Estimates for ideal, clean interfaces

Ce(001) on WSi2(001) (molybdenum disilicide structure)
functional: estimated r2SCAN+rVV10
remark: this method has passed no lab check, and failed one on pairs that react
interfacial work of separation: 3.47 J/m^2

cubic CsAu (110)/cubic InP (110) interface
functional: estimated r2SCAN+rVV10
interfacial work of separation: 0.64 J/m^2